Estimated by a model fitted to DFT

Cu2GeTe3(010) (Imm2)/AgAlO2(10-10) (P6_3/mmc) by ML-predicted r2SCAN+rVV10 (remark: this method failed a lab check: work of separation) -> ideal work of separation (W_sep) 0.47 J m⁻²